Surrogate-model predictions

| formula | method | remark | ideal work of separation (W_sep) [J/m²] |
|---|---|---|---|
| cubic silicon(111) on monoclinic yttrium tantalate (010) | ML-r2SCAN+rVV10 | - | 1.21 |
| P6422 TaSi2(10-10) on P-43m Cu3NbS4(110) | ML-r2SCAN+rVV10 | this method failed a lab check: work of separation | 1.76 |
| cubic cesium(110) on trigonal SrMg2N2(0001) | ML-r2SCAN+rVV10 | this method failed a lab check: work of separation | 0.24 |
| hexagonal LaCu2(10-11) on tetragonal BaAu2O4(100) | ML-r2SCAN+rVV10 | this method failed a lab check: work of separation | 4.05 |
| Pm-3m TbZn(111) on R-3m CdCl2(0001) | ML-r2SCAN+rVV10 | this method failed a lab check: work of separation | 1.82 |
| rhombohedral Pd20Te7(11-20) on cubic iridium(100) | ML-r2SCAN+rVV10 | - | 3.71 |
| Cmcm CaAg(010) on P41212 TeO2(100) | ML-r2SCAN+rVV10 | this method failed a lab check: work of separation | 2.71 |
| P4/mmm NbRu(110) on P63/m Nb3Se4(10-10) | ML-r2SCAN+rVV10 | - | 2.05 |